Estimates from a network trained on simulations for real and hypothetical materials (not first-principles results):

When a (100) slab of tetragonal yttrium iron nickel germanide (Y$_3$Fe$_4$Ni$_2$Ge$_6$) (I4/mmm) is calculated with ML-RPBE, the energy of nitrogen adsorption with the revised Perdew–Burke–Ernzerhof (RPBE) functional is -0.91 eV. When a (210) slab of cubic copper germanide (CuGe) (Pm$\bar{3}$m) is calculated with an ML model of the study of adsorption in HSE06+D4 (starting from r²SCAN's structures), the ΔE$_{ads}$(CO) at the HSE06-D4 level is -0.50 eV.